ML-r²SCAN gives LaAu3Ge2 (C2/m) an elastic shear modulus of 27.5 GPa.

ML-r2SCAN+rVV10 predicts that TlYSe₂ (No. 166) has an elastic shear modulus of 26.8 GPa.

ML-r2SCAN+rVV10 gives NaTl₃Se₄ (No. 124) an elastic shear modulus of 13.8 GPa.

ML-r2SCAN+rVV10 gives MgV2O6 (C2/m) an elastic shear modulus of 46.8 GPa.